Estimated by a model fitted to DFT

Fm-3m NbN(100) on Fm-3m Pt(110); ML-estimated r2SCAN+rVV10; work of interfacial separation 3.4 J/m2
ScAl3(110) grown on Ta(100); ML-estimated r2SCAN+rVV10; work of interfacial separation 3.81 J/m2
Be(0001) grown on cubic CdSe(111)A; ML-estimated r2SCAN+rVV10 (remark: this method failed a lab check: work of separation); work of interfacial separation 0.78 J/m2
Os(0001)/wolframite-structured ZnWO4(010); ML-estimated r2SCAN+rVV10 (remark: this method failed a lab check: a work of adhesion's change between two substrates); work of separation (WoS) 1.25 J/m2
WC(11-20) grown on YNi2(111); ML-estimated r2SCAN+rVV10; work of interfacial separation 3.99 J/m2
ScPt(110) grown on Ca2Si(100); ML-estimated r2SCAN+rVV10 (remark: this method failed a lab check: work of separation); work of interfacial separation 1.39 J/m2
Pt3Te4(0001) grown on YbHg(111); ML-estimated r2SCAN+rVV10; work of interfacial separation 1.43 J/m2
Co2MnSn(100) grown on cubic C(111); ML-estimated r2SCAN+rVV10 (remark: this method failed a lab check: work of separation); work of interfacial separation 5.09 J/m2